Approximate values from a learned model for materials that may not exist.

Crystal, Theory, Remark, Mass density [g/cm³]
amorphous In₀.₆₅Zn₀.₂₅Ga₀.₁O₁.₃₈, ML-r2SCAN+rVV10, a learned potential made the glass, 6.49
amorphous Zr54Ge30Nb16 oxide, ML-r2SCAN+rVV10, a learned potential made the glass, 4.95
amorphous Hf87Al13 oxynitride with 5% N, ML-r2SCAN+rVV10, a learned potential made the glass, 8.99
amorphous Zn₀.₆₉Ge₀.₂₅In₀.₀₆O₁.₂₈, ML-r2SCAN+rVV10, a learned potential made the glass, 5.31
amorphous Zn₀.₆₁Ge₀.₂₈In₀.₁₁O₁.₃₃₅, ML-r2SCAN+rVV10, a learned potential made the glass, 5.36
"amorphous SiAlOxNy (Si:Al = 62:38, O:N = 78:22)", ML-r2SCAN+rVV10, a learned potential made the glass, 2.72
"amorphous AlLaOxNy (Al:La = 60:40, O:N = 70:30)", ML-r2SCAN+rVV10, a learned potential made the glass, 4.73
amorphous Bi₀.₆Ta₀.₄O₁.₉, ML-r2SCAN+rVV10, a learned potential made the glass, 8.43